Calculated results with some random noise added

formula, symmetry, case, method, remark, result
Al2O3, C2/m, "indium hopping via vacancies, θ-phase, on Al's site, paired with a vacancy of Al, charge -3", approximate HSE06, -, migration energy (along [0 1 0]) 2.38 eV
α-quartz SiO2, P3221, F_O-N_O pair, approximate HSE06, F_O–N_O(0) has rearranged away from the named sites, equilibrium binding energy at mid-gap 3.91 eV
monoclinic ZrO2, P21/c, complex of substitutional tantalum on the zirconium sublattice and a hydrogen atom at an interstitial site, approximate HSE06, -, binding energy (positive if they attract) (Ta_Zr(0) + H_i(-1) → Ta_Zr–H_i(-1)) 0 eV
HfO2, Pca21, complex of C on the O site and Sr on the Hf site, approximate HSE06, C_O–Sr_Hf(+4) has rearranged away from the named sites; C_O–Sr_Hf(+4) may not be converged, location of ε(+4/+1) above the valence band edge 2.99 eV
h-BN, P63/mmc, N on the B site, approximate HSE06, the host may rearrange around N_B(-1), "0/-1 level, VBM-referenced 5.39 eV"
4H-SiC, -, Cl atom occupying a C site, approximate HSE06, -, energy of the +2/+1 transition above the valence band top 2.35 eV
wurtzite AlN, P63mc, Sc on Al's site next to interstitial N, approximate HSE06, -, thermodynamic 0/-1 level above the valence band 2.44 eV
HfZrO4, Pc, "Al_Hf substitutional defect immediately neighbouring W occupying one Hf site, an ordered alloy", approximate HSE06, -, depth of the +1/0 level below the CBM 2.15 eV
diamond cubic Si, Fd-3m, nearest-neighbor pair of a vacancy on the Si site and Ge on the Si site, approximate HSE06, -, binding energy (positive if they attract) (between neutral defects) 0.16 eV
wurtzite GaN, P63mc, complex of P at a site normally held by N and Mg at a site normally held by Ga at nearest-neighbour separation, approximate HSE06, Mg_Ga–P_N can rearrange into a lower defect, energy released by the reaction Mg_Ga(-1) + P_N(0) → Mg_Ga–P_N(-1) 0.12 eV
wurtzite BeO, P63mc, B_Be-Li_Be pair, approximate HSE06, -, binding energy (positive if they attract) (Fermi level at the valence band's top) 0.4 eV
tungstenite (WS2), P63/mmc, interstitial H next to O at a site normally held by S, approximate HSE06, -, association energy for O_S(0) + H_i(0) → O_S–H_i(0) 0.7 eV